According to ML-r2SCAN+U, WPbZn2O6 (Ima2) has a C11 of 164 GPa.
At the ML-DFT (r2SCAN) level, Na2HSiSO5F3 (P2_1/c) shows a C11 of 58 GPa.
According to ML-DFT (r2SCAN), Ir12TmB6 (R-3m) has a C11 of 437 GPa.
At the ML-r2SCAN+rVV10 level, KBaAsS4 (P21/m) shows a C11 of 37 GPa.